Q: What does ML-HSE06 give for Cs$_2$PuO$_3$ in C2/m?
A: The estimated band gap is 2.7 eV.